Wherever a method is named below, the value is a machine-learned estimate of what it would give, not a calculation or measurement. Some random noise has been added.

The entry for an added Au atom on top of the layer and the Ni_Mo substitutional defect side by side in monolayer MoSe2 (remark: all defects neutral) records the surrogate HSE06 pair binding energy as about 1.8 eV.
The binding energy (neutral pair relative to its separate neutral parts, positive if bound) that surrogate HSE06 assigns to a pair of adjacent defects in zinc-blende BAs comprising the C_B substitutional defect and an extra Cu atom between lattice sites is 0.7 eV.
If surrogate HSE06 is used for the Ni interstitial next to Sr substituting for Ge in GeO2 (P3121), the resulting pair binding strength (energy by which the neutral pair lies below its separate neutral constituents) is 6.59 eV.
The predicted defect-pair binding energy for interstitial Ag adjacent to substitutional Cl on the O site in bixbyite In2O3 (remark: all defects neutral), using surrogate HSE06, is -0.19 eV.
Modelling a pair of adjacent defects in ZnO (P63mc) comprising one Au atom in place of a host Zn atom and the Ru_i defect with surrogate HSE06, one finds that the neutral binding energy (referenced to the two isolated neutral defects, positive if pairing is favoured) is 3.53 eV.
Entry for the vacancy-centred Al2V cluster in Ge with an extra Zn atom between lattice sites attached: surrogate HSE06 interstitial detachment energy (cost of moving the added interstitial far from the cluster, all species neutral) = 3.3 eV.
In the case of the In(101)/Ti-ended Ti5Si3(0001) (Mn5Si3 structure) stack with Mg at a dose of 1.3e15 cm^-2 between the layers (remark: this method has passed no lab check, and failed one on pairs that react), the relaxed interfacial work of separation from surrogate r2SCAN+rVV10 is 1.47 J/m².
If surrogate r2SCAN is used for fluorite-type CoSi2(111) covered first with an amount of B equivalent to 0.50 ML and then with Ag(001) (remark: not checked against measurements), the resulting interfacial work of separation is 1.3 J/m2.
Here the impurity-modified work of separation for TiAl(101) bonded to Al-ended 211 MAX-type Ti2AlN(0001) with Al at a dose of 1.2e15 cm^-2 in between (remark: this method has passed no lab check, and failed one on pairs that react) is given by surrogate r2SCAN+rVV10 as 2.4 J/m2.
The surrogate r2SCAN result for the relaxed adhesion energy (work per area to split the interface, minimized over which surface keeps the impurity) of Al(111) in contact with VB(101) (CrB structure) across an interface containing 2.2e14 Al atoms per square centimetre (remark: not checked against measurements) is about 2.7 J/m².
Based on surrogate HSE06, the pair binding energy for the 1NN complex of one Nb atom in place of a host Si atom with the H interstitial in SiGe (F-43m) (remark: all defects neutral) is estimated at about 1.57 eV.
